fcc copper, dilute Mg impurity / ML-DFT (r2SCAN) / solution energy referenced to the solute's elemental chemical potential 0.07 eV